In place of calculations or measurements, all entries below give a machine-learned model's estimate of what the named method would yield. Some random noise has been added.

Note that the ML-predicted HSE06 binding energy (cost of moving the two defects far apart, all species neutral) for the nearest-neighbour configuration of one H atom in place of a host Si atom and an extra Ru atom between lattice sites in SiGe, ordered as zinc blende (the real alloy is random) is 3.1 eV.
If you need the pair dissociation energy (energy needed to split the neutral pair into isolated neutral defects) for the first-neighbour pair formed by Ni occupying one Si site and Zr on the Si sublattice in SiGe (F-43m), ML-predicted HSE06 gives 0.9 eV.
The pairing energy (isolated neutral defects minus neutral pair, positive if bound) that ML-predicted HSE06 assigns to a substitutional Mn atom immediately neighbouring an extra Pd atom between lattice sites in silicon is about 1.9 eV.
Within ML-predicted HSE06, the binding energy (drop in energy from two distant neutral defects to one neutral pair) for SiGe, ordered as zinc blende (the real alloy is random) with a single Mn interstitial sitting right next to one Au atom in an interstitial position comes to about 1.2 eV.
Note that the ML-predicted HSE06 pairing energy (isolated neutral defects minus neutral pair, positive if bound) for the first-neighbour pair formed by interstitial Ag and an interstitial vanadium atom in germanium is 1.0 eV.
As for the dopant-decorated vacancy P2Ge2V in Si (remark: all defects neutral), the cumulative binding energy with ML-predicted HSE06 comes out at 4.6 eV.
Q: What is the ML-predicted HSE06 interstitial trapping energy (energy before capture minus energy after, neutral charge states throughout) for one Cr atom in an interstitial position held at a vacancy with four C on neighbouring lattice sites in silicon? A: 2.09 eV.
Question: For an extra Cu atom between lattice sites as a nearest neighbour of Au at a site normally held by Si in SiGe, ordered as zinc blende (the real alloy is random) (remark: all defects neutral), what is the defect-pair binding energy in ML-predicted HSE06? Answer: about 1.5 eV.
Method: ML-predicted HSE06; property: binding energy (separated minus paired, all defects neutral); structure: a pair of adjacent defects in SiGe (F-43m) comprising an extra Co atom between lattice sites and the Zr-on-Ge substitution; value: 1.6 eV.
At the ML-predicted HSE06 level, the binding energy (separated minus paired, all defects neutral) for a defect pair in SiGe, ordered as zinc blende (the real alloy is random) with substitutional Ta on the Ge site next to the Zn_Ge substitutional defect is 1.1 eV.
The predicted neutral binding energy (referenced to the two isolated neutral defects, positive if pairing is favoured) for a complex of Ru at an interstitial site and Al on the Ge sublattice at nearest-neighbour separation in SiGe, ordered as zinc blende (the real alloy is random), using ML-predicted HSE06, is 1.2 eV.
What does ML-predicted HSE06 give for the defect-pair binding energy (all species neutral, positive for attraction) of the first-neighbour pair formed by a vacant Si site and a single In atom replacing Si in SiGe, ordered as zinc blende (the real alloy is random)? 1.4 eV.
